Estimated by a model fitted to DFT

Compound, Method, Remark, Result
Hf5Si3(10-10) [P63/mcm] on top of nickel(II) sulfide (02-21) [R3m], ML-estimated r²SCAN+rVV10, -, ideal work of separation (W_sep) 3.65 J/m2
platinum(111)/sodium oxide (110) (antifluorite structure), ML-estimated r²SCAN+rVV10, this method failed a lab check: a work of adhesion's change between two substrates, separation work 1.3 J/m2
Pmmn CrSBr(001) on R-3c InF3(11-20), ML-estimated r²SCAN+rVV10, -, ideal work of separation (W_sep) 0.21 J/m2
Ir(001) on TaSi2(10−11) (C40 structure), ML-estimated r²SCAN+rVV10, "this method has passed no lab check, and failed one on pairs that react", separation work 5.15 J/m2
Nb6C5(110) [C2/m] on top of boron phosphide (110) [F-43m], ML-estimated r²SCAN+rVV10, this method failed a lab check: work of separation, ideal work of separation (W_sep) 2.91 J/m2
PtAl(110) [P213] on top of lanthanum oxide (01-11) [P-3m1], ML-estimated r²SCAN+rVV10, this method failed a lab check: work of separation, ideal work of separation (W_sep) 1.62 J/m2
Ti3O(10-11) [P-31c] on top of tungsten mononitride (0001) [P-6m2], ML-estimated r²SCAN+rVV10, -, ideal work of separation (W_sep) 5.72 J/m2
terbium nitride (100) [Fm-3m] on top of Na2PtO2(001) [Immm], ML-estimated r²SCAN+rVV10, -, ideal work of separation (W_sep) 0.88 J/m2